Estimates, from a fitted model

Columns: ML-estimated bulk modulus K [GPa]; ML-estimated thermal conductivity [W/m·K]
C2Cl7INi: 10.4 1.38
ReZn3MnCa2O9: 119 1.87
LiCdCrH6: 30.9 2.41
Zn2Si: 77 8.5
cubic Sr0.92Ca0.08FeO2.979 (Pm-3m): 148 6.0
Ba0.76La0.24AlO2.833: 96 1.87
Sm0.9Mg0.1Ir2P2: 185 7.4
W3Zn3N: 228 8.4
rhombohedral Fe0.95Mn0.0441Sr0.0009Mg0.005CO3 (R-3c): 118 4.20
Ta3N: 264 18.3
Fe17Pr2N3: 137 8.5
GaTa: 187 17.8
GdPd2.97Cu0.03B0.35: 145 18.7
Ga(BrO3)3: 25.8 1.94
Ti2SiS2O4: 58 4.03
BaCo6: 92 15.8
Ge0.995Fe0.005Te: 36.3 1.86
Si0.86Pb0.14C: 196 60
P63 Fe(ClO3)3: 23.6 2.46
AgNiEu3O6: 133 3.16
trigonal Pb2Mn2Ca (P-3m1): 43.4 2.24
samarium pyrogermanate: 139 2.56
Co4EuRbAs4: 46.9 9.4
Mg3Eu2Si4: 56 2.54